Estimates, from a fitted model

# ML-estimated fundamental band gap [eV]; ML-estimated formation enthalpy [eV/atom]; ML-estimated high-frequency dielectric constant; ML-estimated volume modulus [GPa]
Ag26H22P3: 1.84, 0.16, 7.2, 58
Mg5O30Zr13: 5.32, -3.66, 4.16, 170
Cd0.6Ca0.4O: 3.25, -2.12, 4.41, 130
CuBiSBr2: 1.13, -0.55, 8.2, 34
Pd2MnO4: 0.80, -1.13, 9.1, 160
Ge0.5Sn0.5Bi2Te4: 0.20, -0.24, 34.9, 36
CdS0.38Se0.62: 1.91, -0.75, 5.8, 56
Sr4Bi3S8Cl: 1.36, -1.44, 7.8, 46
CdAg2(PSe3)2: 1.98, -0.27, 7.4, 33
Rb4CoO3: 1.66, -1.34, 3.03, 32
Cs2Ga2P2S9: 3.40, -0.94, 4.14, 18
Ba1.764H2.529I0.95Cl0.05: 3.06, -1.11, 4.32, 26
Ga0.25Al0.75Se (P6_3/mmc, hexagonal): 2.36, -0.97, 6.3, 29
Na0.12K2.88AlTe3: 2.68, -1.11, 4.17, 15
Si0.5Ge0.5Bi2O5 (Cmc2_1, orthorhombic): 3.52, -1.78, 4.82, 80
Bi1.25In0.75Se3: 0.80, -0.43, 15.1, 41
Sb0.237Cr0.553Bi1.15S3.06: 0.82, -0.47, 12.1, 41
CuGa0.47In0.53S2: 1.88, -0.68, 6.6, 77
AgBiSe1.6S0.194O0.006Te0.2 (Fm-3m, cubic): 0.49, -0.27, 18.0, 52
Al0.94Cu0.06Se (R-3m, rhombohedral): 2.04, -0.85, 7.8, 53
InAg(SeO4)2: 3.16, -0.96, 3.20, 49
CoCr5O8: 2.62, -2.24, 5.2, 210
Ge1.8Re0.2Sb2Te4Se: 0.55, -0.19, 32.6, 41
Cd4Mn3O10: 1.63, -1.62, 6.2, 180